# ML estimates (not calculations)

Calculations on LuAl₄C₃N (P6₃mc) with ML-r2SCAN yield an electronic part of the relative permittivity at the r²SCAN level of 7.80.
With ML-r2SCAN, we obtain for ScMn₆Ga₄Cu₆Au₂ (P-1) a predicted E_gap of 0.00 eV.
Calculations on strontium squarate (SrC₄O₄) (Pmmm) with ML-r2SCAN (remark: without LO-TO splitting) yield a highest optical phonon frequency at Γ of 1948 cm⁻¹.
With ML-HSE06+SOC, we obtain for the AlₓGa₁₋ₓAs (x = 0.25)/InₓGa₁₋ₓAs (x = 0.3125) interface, coherently strained to (001)-oriented InP (remark: this method failed a lab check) a CBO (second layer relative to the first layer) of -0.40 eV.
With ML-HSE06 on a learned potential's paths, we obtain for interstitial manganese (Mnᵢ) diffusion in SrMnGe (P4/nmm) (ion charge: 2, path: the easiest) a migration energy ΔEm of 0.82 eV.
Calculations on Li₄Ba₃Ge₂N₆ (C2/m) with ML-r2SCAN+rVV10 yield a bulk elastic modulus of 82 GPa.
With ML-r2SCAN, we obtain for ZnAu₄Sn (C2/m) a bulk elastic modulus of 111 GPa.
With an ML model of the study of adsorption in HSE06+D4 (starting from r2SCAN's structures), we obtain for the (1 0 0) surface of SrAl₄SiAu₂S₁₀ (Cmc2₁) a HSE06+D4 adsorption energy of sulfur of 0.20 eV.